Estimated by a model fitted to DFT

Formula, Method, Remark, Result
interface between Cd(0001) and IrSi(011), ML-estimated r²SCAN+rVV10, "this method has passed no lab check, and failed one on pairs that react", separation work 1.7 J/m^2
Ibam Ba2ZnSb2(010) on Fd-3m C(110), ML-estimated r²SCAN+rVV10, -, ideal work of separation (W_sep) 1.4 J/m^2
HfW₂(100) [Fd3̄m]/Mo₃Ge(100) [Pm3̄n] stack, ML-estimated r²SCAN+rVV10, -, ideal work of separation (W_sep) 5.3 J/m^2
Ti₂AlN(0001) [P6₃/mmc]/Th₃N₄(0001) [R3̄m] stack, ML-estimated r²SCAN+rVV10, this method failed a lab check: work of separation, ideal work of separation (W_sep) 3.6 J/m^2
Fd-3m YNi2(111) on Fm-3m Mg2Si(111), ML-estimated r²SCAN+rVV10, this method failed a lab check: work of separation, ideal work of separation (W_sep) 2.6 J/m^2
P63/mmc Ti(10-11) on R-3m Ba3Nb2O8(0001), ML-estimated r²SCAN+rVV10, this method failed a lab check: work of separation, ideal work of separation (W_sep) 1.3 J/m^2
TiN(100) [Fm3̄m]/KSnAs(101̄0) [P6₃mc] stack, ML-estimated r²SCAN+rVV10, this method failed a lab check: work of separation, ideal work of separation (W_sep) 0.7 J/m^2
Mg(0001) [P6₃/mmc]/PrOI(001) [P4/nmm] stack, ML-estimated r²SCAN+rVV10, this method failed a lab check: work of separation, ideal work of separation (W_sep) 0.2 J/m^2
TbMg(100) [Pm3̄m]/GeSe(001) [Pnma] stack, ML-estimated r²SCAN+rVV10, this method failed a lab check: work of separation, ideal work of separation (W_sep) 2.9 J/m^2
P21/c Co2Al9(001) on Cmcm HfGe2(010), ML-estimated r²SCAN+rVV10, -, ideal work of separation (W_sep) 3.2 J/m^2
Ti₃AlC(111) [Pm3̄m]/Pt(111) [Fm3̄m] stack, ML-estimated r²SCAN+rVV10, -, ideal work of separation (W_sep) 6 J/m^2
interface between Tl(0001) and Al₂SiO₅(001), ML-estimated r²SCAN+rVV10, this method failed a lab check: a work of adhesion's change between two substrates, separation work 0.5 J/m^2